These calculated values have been blurred a little, so none is exact.

Within approximate HSE, the E_bind (neutral defects, positive means attraction) for S on O's site next to interstitial Li in β-Ga2O3 (C2/m) comes to about -0.07 eV.
For the hydrogen–aluminum complex (H_i–Al_La) in hexagonal La2O3, the approximate HSE E_bind (neutral defects, positive means attraction) is 0.7 eV.
Approximate HSE predicts the E_bind (neutral defects, positive means attraction) for Mg on Zn's site next to interstitial O in InGaZnO4 (P2/m, an ordered alloy) to be about 0.40 eV.
What does approximate HSE give for the E_bind (neutral defects, positive means attraction) of the hydrogen–molybdenum complex (H_i–Mo_W) in 2H-WSe2 (P63/mmc)? 0.4 eV.
Next is a vacancy of C next to a vacancy of Si in 4H-SiC (P63mc) (remark: v_Si can rearrange into a lower defect), where approximate HSE puts the E_bind (neutral defects, positive means attraction) at about 4.38 eV.
Note that the approximate HSE E_bind (neutral defects, positive means attraction) for Na on Ca's site next to a vacancy of Ca in CaF2 (Fm-3m) (remark: the host may rearrange around Na_Ca–v_Ca(0); the host may rearrange around v_Ca(0)) is 1.4 eV.
The approximate HSE result for the E_bind (neutral defects, positive means attraction) of the hydrogen–sulfur complex (H_i–S_As) in CuAu-type In0.5Ga0.5As (ordered arrangement of the alloy atoms) is about 0.65 eV.
What does approximate HSE give for the E_bind (neutral defects, positive means attraction) of the vacancy–zinc complex (V_Al–Zn_Al) in α-Al2O3 (R-3c) (remark: Zn_Al–v_Al(0) can rearrange into a lower defect; Zn_Al–v_Al can rearrange into a lower defect; v_Al can rearrange into a lower defect)? 0.9 eV.
Entry for the hydrogen–silicon complex (H_i–Si_Zr) in monoclinic ZrO2 (P21/c): approximate HSE E_bind (neutral defects, positive means attraction) = 1.4 eV.
Turning to the tin–sulfur complex (Sn_Ga–S_As) in zinc-blende GaAs (F-43m), the approximate HSE E_bind (neutral defects, positive means attraction) amounts to about 0.72 eV.
Entry for the phosphorus–lithium complex (P_N–Li_Ga) in hexagonal GaN (remark: Li_Ga–P_N can rearrange into a lower defect): approximate HSE E_bind (neutral defects, positive means attraction) = 2.02 eV.
In the case of S on Ge's site next to Si on Ge's site in diamond-cubic Ge (Fd-3m), the E_bind (neutral defects, positive means attraction) from approximate HSE is about 0.43 eV.
The E_bind (neutral defects, positive means attraction) for the manganese–gold complex (Mn_i–Au_Si) in diamond cubic Si, according to approximate HSE, is about 1.6 eV.
The approximate HSE E_bind (neutral defects, positive means attraction) for the vacancy–tin complex (V_As–Sn_Ga) in zinc-blende GaAs (F-43m) (remark: Sn_Ga–v_As can rearrange into a lower defect; v_As can rearrange into a lower defect) is about 1.4 eV.
